Crystal  Space group  Functional  Remark  Result
Sc4Pt3Zn(012) surface  Pm, monoclinic  ML-BEEF-vdW, on RPBE's structures  -  adsorption energy ΔE_ads of CO calculated with the BEEF-vdW functional -1.44 eV
amorphous Si98Al2 oxide  -  ML-r2SCAN+rVV10  a learned potential made the glass  mass density (ρ) 2.22 g/cm³